Properties predicted by machine learning for real and hypothetical materials (not simulated directly)

Crystal & Space group & Theory & Modulus of elasticity [GPa] \\
\hline
SiAlBi₂ & P4/nmm & ML-r²SCAN+rVV10 & 31 \\
SrTi2InRh & R-3m & ML-DFT-r2SCAN & 75 \\
Li₃CeBi₂S₆ & C2/m & ML-r²SCAN+rVV10 & 68 \\
Cu₃CrSe₆ & R3̄ & ML-r²SCAN+rVV10 & 63 \\
Na₆As₂SeS₈ & P2₁/m & ML-DFT-r2SCAN & 26 \\
Ta₃Fe₈Sc & I4̄2m & ML-DFT-r2SCAN & 239 \\
Hf₃Ni₇Si₄ & C2/m & ML-DFT-r2SCAN & 263 \\
Mn₇CrGe₁₆O₄₀ & P1 & ML-r²SCAN+U & 180 \\
Er₃HfZr₂Ru₆ & Fm3̄m & ML-r²SCAN+U & 203 \\
Sr4LaAsS4 & P212121 & ML-r²SCAN+rVV10 & 85 \\
Ba3Rh4In4 & I4/mmm & ML-DFT-r2SCAN & 59 \\
Cu₃IF₅ & P4̄2m & ML-DFT-r2SCAN & 43 \\
LaZr₃N₂Te₂ & P3m1 & ML-DFT-r2SCAN & 177 \\
Y₃CPt & Cmcm & ML-DFT-r2SCAN & 95 \\
KLaP₂S₆ & P2₁/c & ML-DFT-r2SCAN & 30 \\
CoPbS₂ & P4̄m2 & ML-r²SCAN+rVV10 & 45 \\